Machine-learning estimates, not calculations

- Fd-3m Bi2Ir2O7(100) on Immm K2PtS2(001): ML-estimated r2SCAN+rVV10 (remark: this method failed a lab check: work of separation) work of separation 0.9 J/m²
- I4/mcm Fe2B(211) on Pm-3n V3Ge(100): ML-estimated r2SCAN+rVV10 work of separation 4.1 J/m²
- cubic V(100) on tetragonal CaHBr(001): ML-estimated r2SCAN+rVV10 (remark: this method failed a lab check: work of separation) work of separation 0.4 J/m²
- hexagonal Zr2N2S(0001) on hexagonal MoTe2(0001): ML-estimated r2SCAN+rVV10 work of separation 0.5 J/m²
- hexagonal Mo2GaC(0001) on monoclinic SnNb2O6(100): ML-estimated r2SCAN+rVV10 (remark: this method failed a lab check: work of separation) work of separation 1.5 J/m²
- cubic ScPdSb(110) on rhombohedral RbLaSe2(10-14): ML-estimated r2SCAN+rVV10 work of separation 0.8 J/m²
- P63/mmc Ti2GaN(0001) on P63mc Ru7B3(10-10): ML-estimated r2SCAN+rVV10 work of separation 5.8 J/m²
- cubic TiRe(111) on cubic ScN(100): ML-estimated r2SCAN+rVV10 (remark: this method failed a lab check: work of separation) work of separation 3 J/m²
- hexagonal SrPd5(0001) on hexagonal Tm(0001): ML-estimated r2SCAN+rVV10 work of separation 4.6 J/m²
- Pnma ZrGe(110) on Ibam SiS2(010): ML-estimated r2SCAN+rVV10 (remark: this method failed a lab check: work of separation) work of separation 0.5 J/m²
- Cr(110) on Ti2N(101) (anti-rutile structure): ML-estimated r2SCAN+rVV10 (remark: this method has passed no lab check, and failed one on pairs that react) work of separation 3.1 J/m²
- cubic CoCr2O4(110) on SiO2(001) [P41212]: ML-estimated r2SCAN+rVV10 work of separation 1.9 J/m²
- tetragonal AgInS2(110) on cubic BaSnO3(110): ML-estimated r2SCAN+rVV10 work of separation 1.4 J/m²
- cubic PaN(100) on cubic FeRh(100): ML-estimated r2SCAN+rVV10 work of separation 3.2 J/m²
- orthorhombic Cu3Ge(001) on tetragonal LaOF(001): ML-estimated r2SCAN+rVV10 (remark: this method failed a lab check: work of separation) work of separation 0.7 J/m²
- hexagonal CrSb(0001) on cubic TbTe(100): ML-estimated r2SCAN+rVV10 work of separation 1.5 J/m²